A fitted model's guesses.

crystal & method & remark & interfacial work of separation [J/m2] \\
\hline
ZrN(100) (Fm$\bar{3}$m)/LaGaO$_{3}$(110) (Pnma), coincidence cell 3 & ML-r2SCAN+rVV10 & this method failed a lab check & 1.69 \\
I4/mcm CuAl2(110) on Im-3m W(100), fit 4 & ML-r2SCAN+rVV10 & this method failed a lab check & 4.64 \\
P4/nmm LaSF(001) on R-3m BaSiF6(11-20) & ML-r2SCAN+rVV10 & this method failed a lab check & 0.45 \\
Sc$_{2}$C(10$\bar{1}$0) (P$\bar{3}$m1)/Sb$_{2}$Te$_{3}$(0001) (R$\bar{3}$m) & ML-r2SCAN+rVV10 & this method failed a lab check & 2.05 \\
Ni$_{2}$Ge(001) (Pnma)/Th(100) (Fm$\bar{3}$m) & ML-r2SCAN+rVV10 & this method failed a lab check & 3.74 \\
ZnTiO$_{3}$(0001) (R$\bar{3}$)/Ba$_{3}$In$_{2}$O$_{6}$(001) (I4/mmm) & ML-r2SCAN+rVV10 & this method failed a lab check & 1.42 \\
ScNi$_{2}$(100) (Fd$\bar{3}$m)/KAlF$_{4}$(001) (P4/mbm) & ML-r2SCAN+rVV10 & this method failed a lab check & 0.41 \\
Li$_{2}$CN$_{2}$(101) (I4/mmm)/Ir(100) (Fm$\bar{3}$m) & ML-r2SCAN+rVV10 & this method failed a lab check & 1.50 \\
Fm-3m MgSe(100) on Pbam Ca2SnO4(010), fit 2 & ML-r2SCAN+rVV10 & this method failed a lab check & 1.25 \\
ZnS(110) (F$\bar{4}$3m)/Si(111) (Fd$\bar{3}$m) & ML-r2SCAN+rVV10 & this method failed a lab check & 1.52 \\
ZrAl$_{3}$(001) (I4/mmm)/Al$_{2}$O$_{3}$(100) (C2/m) & ML-r2SCAN+rVV10 & this method failed a lab check & 0.64 \\
KBr(110) (Fm$\bar{3}$m)/MgTe$_{2}$(100) (Pa$\bar{3}$) & ML-r2SCAN+rVV10 & this method failed a lab check & 0.30 \\
BeO(11$\bar{2}$0) (P6$_{3}$mc)/As$_{2}$Te$_{3}$(001) (C2/m) & ML-r2SCAN+rVV10 & this method failed a lab check & 0.25 \\
SrS(100) (Fm$\bar{3}$m)/CsGeI$_{3}$(11$\bar{2}$0) (R3m) & ML-r2SCAN+rVV10 & this method failed a lab check & 0.22 \\
P63mc AlN(11-20) on Pnma NiSi(111), fit 2 & ML-r2SCAN+rVV10 & this method failed a lab check & 2.51 \\
TaSi$_{2}$(0001) (P6$_{4}$22)/CuInS$_{2}$(110) (I$\bar{4}$2d) & ML-r2SCAN+rVV10 & this method failed a lab check & 1.57 \\